Q: What does ML-DFT (r2SCAN) give for Ni3Zn2Si4 in Cmcm?
A: The ρ(300 K) is 13.4 μΩ-cm.

Q: What does ML-DFT (r2SCAN) give for La1 Pt5 in P6/mmm, no. 191?
A: The ρ(300 K) is 23.8 μΩ-cm.

Task: estimate the ML-DFT (r2SCAN) result for Au1 Ga1 Y1 in Pnma, no. 62.
Answer: ρ(300 K) 38.1 μΩ-cm

Task: estimate the ML-DFT (r2SCAN) result for Al2 Au2 Y1 in P4/nmm, no. 129.
Answer: ρ(300 K) 18.9 μΩ-cm

Q: What does ML-PBEsol+SOC give for Au1 Bi4 Co2 in Fd3̄m, no. 227?
A: The ρ(300 K) is 55 μΩ-cm.

Q: What does ML-PBEsol+SOC give for Ga2 Pd1 Pt1 in P2₁, no. 4?
A: The ρ(300 K) is 25.3 μΩ-cm.

Q: What does ML-DFT-PBEsol give for Ca2Zr7P5 in P3?
A: The ρ(300 K) is 119 μΩ-cm.

Task: estimate the ML-DFT (r2SCAN) result for CaAu2 in P6/mmm.
Answer: ρ(300 K) 10.6 μΩ-cm

Task: estimate the ML-PBEsol+SOC result for Mg1 Mn1 Rh1 Sr1 in P6̄m2, no. 187.
Answer: ρ(300 K) 31.6 μΩ-cm

Task: estimate the ML-DFT-PBEsol result for Rh2BeSn in I4/mmm.
Answer: ρ(300 K) 6.8 μΩ-cm

Q: What does ML-DFT (r2SCAN) give for Os3 Sc2 Si1 in P6₃/mmc, no. 194?
A: The ρ(300 K) is 78 μΩ-cm.

Task: estimate the ML-DFT-PBEsol result for Hf2 S4 Sr1 in Cmcm, no. 63.
Answer: ρ(300 K) 96 μΩ-cm

Q: What does ML-DFT (r2SCAN) give for Bi5 Hf5 In10 Rh1 Sn2 in P3̄, no. 147?
A: The ρ(300 K) is 61 μΩ-cm.

Task: estimate the ML-DFT-PBEsol result for Ti8Al4P3C3 in P-3m1.
Answer: ρ(300 K) 33.7 μΩ-cm

Q: What does ML-DFT-PBEsol give for GdFe2Ge2 in I4/mmm?
A: The ρ(300 K) is 23.7 μΩ-cm.

Q: What does ML-DFT (r2SCAN) give for Bi3 Zr1 in Pm3̄m, no. 221?
A: The ρ(300 K) is 51 μΩ-cm.